Within ML-GGA-PBEsol, the (101̄0) surface plane of TaHf₂InN₄ (P6₃/mmc, hexagonal) is found to have an E_vac − EF of 3.48 eV.
Within ML-r²SCAN, the (112̄2) surface plane of Ti₃Sc₂As₃ (P6₃/mcm, hexagonal) is found to have an E_vac − EF of 3.60 eV.